A fitted model's guesses for real and hypothetical materials (not first-principles results):

With ML-r²SCAN+rVV10, we obtain for C12H16N6O6 in P21/c (remark: without LO-TO splitting) a highest-frequency Γ mode without LO–TO splitting of 3389 cm-1.

Calculations on LaCu5 in P6/mmm with ML-DFT-PBEsol yield an electrical resistivity at 300 K of 22.2 uOhm cm.

With ML-DFT-r2SCAN, we obtain for AgReSe4 in I41/a an optical dielectric constant calculated with r2SCAN of 9.2.

Calculations on amorphous tin-silicon-tellurium (22 at.% Sn, 42 at.% Si and 36 at.% Te) with ML-r²SCAN+rVV10 (remark: a learned potential made the glass) yield an elastic modulus (E) of 37.4 GPa.

With ML-DFT-r2SCAN, we obtain for the (311) surface of Na7Zn7RuOF23 in P1 a γ_surf of 0.53 J m⁻².

With an ML model of a dielectric-dependent hybrid+SOC, we obtain for the BaxSr1−xHfO3 (x = 0.5)/AgSbxNb1−xO3 (x = 0.5) heterojunction, (001) orientation, at the in-plane lattice constant of Sr0.5Pb0.5HfO3 (remark: this method failed a lab check) a CBO (second layer − the first layer) of -2.19 eV.

Calculations on a (010)-oriented YIr surface in Cmcm with ML-DFT-r2SCAN yield a workfunction of 3.27 eV.

With ML-r²SCAN+D3, we obtain for amorphous yttrium-germanium-selenium-sulfur (11 at.% Y, 14 at.% Ge, 56 at.% Se and 19 at.% S) (remark: a learned potential made the glass) a ΔE_form of -0.37 eV atom⁻¹.